Compound & Space group & Case & Theory & Remark & Result \\
\hline
SbFeO$_4$(001) surface & #12 & - & an ML model of the study of adsorption in HSE06+D4 (starting from r2SCAN's structures) & - & adsorption energy E$_{ads}$ of OH calculated using HSE06 with the D4 dispersion correction 1.98 eV \\
BaMgAg$_2$ & #59 & - & ML-DFT-r2SCAN & - & incompressibility 32.3 GPa \\
SrMgZnAl$_2$ & #44 & - & ML-DFT-r2SCAN & - & ΔE$_f$ -0.23 eV/atom \\
Sr$_6$ZrO$_8$ & #225 & nitrogen at the oxygen position, under the most favorable growth conditions for the defect & ML-r2SCAN with HSE06 band edges & further charges may be stable & midgap formation energy 1.77 eV \\
La(111)/ZrO2-terminated BaZrO$_3$(001) (cubic perovskite structure) & - & - & ML-r2SCAN+rVV10 & this method failed a lab check & work of separation (WoS) 1.54 J/m2 \\
amorphous germanium-arsenic-antimony-tellurium (9 at.% Ge, 28 at.% As, 12 at.% Sb and 51 at.% Te) & - & - & ML-r2SCAN with HSE06's shift & a learned potential made the glass; this method failed a lab check & predicted Tauc optical gap 0.67 eV \\
Ba$_3$Ti$_2$O$_7$ & #36 & arsenic at the oxygen position & an ML model of the study of a defect (r2SCAN, against HSE06's band edges) & further charges may be stable & formation energy of the defect with the Fermi level at mid-gap, under growth conditions that favour it 1.64 eV \\
a-Al$_{17.2}$Sc$_{12.9}$Ta$_{4.7}$Mg$_{4.3}$O$_{61}$ & - & - & ML-DFT-r2SCAN & a learned potential made the glass & static relative permittivity ε$_r$ 13.9 \\
VCuSi & #15 & - & ML-DFT-r2SCAN & - & elastic shear modulus 91 GPa \\
Ru(0001) on Ti-ended Ti5Si3(0001) (Mn5Si3 structure) & - & - & ML-r2SCAN+rVV10 & this method failed a lab check & work of separation (WoS) 4.52 J/m2 \\
C$_3$H$_6$N$_{10}$O$_2$(10$\bar{2}$) surface & #7 & - & ML-r2SCAN+rVV10 & - & ionization potential 6.42 eV \\
CaSnO3/SrHfO3 on KTaO3(001) & - & - & an ML model of a dielectric-dependent hybrid + SOC & this method failed a lab check & ΔE$_c$ (second layer relative to the first layer) 1.84 eV \\
LaScSi$_3$ & #63 & - & ML-DFT-r2SCAN & - & predicted band gap E$_g$ 0.00 eV \\
Rb$_9$In$_4$As$_7$(001) surface & #64 & - & ML-r2SCAN+rVV10 & - & surface formation energy 0.32 J/m2 \\
CaFeO$_2$ & #141 & - & ML-r2SCAN+U & without LO-TO splitting & top zone-centre optical mode 496 cm-1 \\
Y3Cu3Sb4 & I-43d & Mg on Cu's site, in the growth that favours it most & ML-r2SCAN with HSE06 band edges & further charges may be stable & midgap formation energy 2.13 eV \\
RuCu & Pm-3m & - & ML-DFT-r2SCAN & - & resistivity ρ at 300 K 11.9 μΩ cm \\
Sm$_3$V$_3$FeGe$_2$O$_{16}$ & #141 & native samarium interstitial, under the most favorable growth conditions for the defect & ML-r2SCAN with HSE06 band edges & further charges may be stable & midgap formation energy 4.75 eV \\
Er$_4$Pt$_9$Al$_{24}$ & #2 & - & ML-DFT-r2SCAN & 4f levels left out & predicted band gap E$_g$ 0.00 eV \\
Cs1 O1 Pa1 S2 (1 0 1̄) & P2₁/m & - & ML-r2SCAN+rVV10 & - & ionization potential 5.12 eV \\
β-Al$_{1.25}$In$_{0.5}$Ga$_{0.25}$O$_3$–β-(Al$_{0.75}$Ga$_{0.25}$)$_2$O$_3$ heterointerface, (001) orientation, at the in-plane lattice constant of β-AlIn$_{0.5}$Ga$_{0.5}$O$_3$ & - & - & an ML model of a dielectric-dependent hybrid + SOC & this method failed a lab check & ΔE$_v$ (first layer relative to the second layer) 0.14 eV \\
Ca$_3$Al$_3$SbSi$_2$O$_{14}$ & #150 & nickel interstitial & an ML model of the study of a defect (r2SCAN, against HSE06's band edges) & further charges may be stable & formation energy of the defect with the Fermi level at mid-gap, under growth conditions that favour it 2.25 eV \\
Re & P63/mmc & dilute Cu solute & ML-DFT-r2SCAN & - & enthalpy of solution from the pure element 0.74 eV \\
cubic C(100) with an InSe(0001) (P6$_3$/mmc) overlayer & - & - & ML-r2SCAN+rVV10 & this method failed a lab check & work of interfacial separation 0.39 J/m2 \\
K2BaS2O8 & R-3m & - & ML-DFT-HSE06 & - & ion-clamped dielectric constant 2.45 \\
VZr/a-HfO$_2$ stack, interfacial oxygen 4.5 nm⁻² & - & - & ML-DFT-r2SCAN & a learned potential made the glass & unrelaxed work of separation 3.50 J/m2 \\
Na$_2$CdGeTe$_2$S$_2$ & #5 & vacancy on the cadmium sublattice & ML-r2SCAN with HSE06 band edges & further charges may be stable & ε(0/-1) − E$_v$ 0.69 eV \\
amorphous germanium-antimony-tellurium-selenium (15 at.% Ge, 5 at.% Sb, 61 at.% Te and 19 at.% Se) & - & - & ML-r2SCAN+D3 & a learned potential made the glass & form. energy 0.02 eV/atom \\
ZnSiP2 & I-42d & - & ML-r2SCAN+rVV10 & - & isotope-pure κ$_{ph}$ at room temperature, averaged over directions (BTE, r2SCAN) 31.0 W/m-K \\
Ba2ScO3Cl & P4/nmm & - & ML-DFT-HSE06 & - & ion-clamped dielectric constant 3.64 \\
1L BiOBr in contact with Cr(100) & - & - & ML-r2SCAN+rVV10 with HSE06 band edges & this method failed a lab check & n-type SBH -0.69 eV \\
V$_3$ReB$_5$Mo$_2$O$_{10}$ & #62 & - & ML-DFT-HSE06 & - & ion-clamped dielectric constant 6.64 \\